crystal	space group	functional	mh* (DOS) [m0]
ErCoH6	R-3m	ML-r²SCAN	5.1
Li2Zn2US6	C2/m	ML-r²SCAN	2.40
PdSiS	Pca2_1, #29	ML-r2SCAN+rVV10	1.42
Ga2CuBr5	I4mm, #107	ML-r2SCAN+rVV10	7.5
B11H10N2O5	P-1, #2	ML-r2SCAN+rVV10	8.6
K4Np3Tl6SnCl21	Fmm2, #42	ML-r2SCAN+rVV10	11.6
CsAlBr4	P-43m	ML-r2SCAN+rVV10	10.5
Li2HfZrAg2Te6	C2/c, #15	ML-r²SCAN	0.54
SnGeAs4O12F4	P-3, #147	ML-r2SCAN+rVV10	10.3
Be2SnCl6	R-3, #148	ML-r2SCAN+rVV10	9.2
Ba6LaY2In3Se15	R-3m, #166	ML-r2SCAN+rVV10	2.34
Mn2SnS3BrF29	I4mm, #107	ML-r2SCAN+rVV10	20.2